Estimated by a model fitted to DFT

## Ga2O3 (space group C2/m), migration of interstitial phosphorus, β-phase, charge +1
estimated r2SCAN results
hopping barrier for long-range diffusion: 0.81 eV

## BeO (space group P63mc), interstitial N atom [+3], wurtzite
ML-predicted HSE06 results
long-range migration barrier: 2.4 eV